Learned estimates of DFT results for materials that may not exist:

| crystal | symmetry | theory | maximum longitudinal piezoelectric coefficient d_33* [pC/N] |
|---|---|---|---|
| Mg3Sc4Ti3Al2O18 | P3 | ML-r²SCAN | 3 |
| ZnBeSi2As4 | I-4 | ML-r²SCAN | 1 |
| Sr6NbSbO11 | I-4m2 | ML-r²SCAN | 8 |
| SrAu2SnSeS3 | P1 | ML-r²SCAN+rVV10 and r²SCAN | 21 |
| Bi2Mg3S6 | R3 | ML-r²SCAN+rVV10 and r²SCAN | 21 |
| LaCaNS | R3m | ML-r²SCAN | 18 |
| Cd4Te3S | Pmn21 | ML-r²SCAN+rVV10 and r²SCAN | 5 |
| AlPSe3Te | P1 | ML-r²SCAN+rVV10 and r²SCAN | 4 |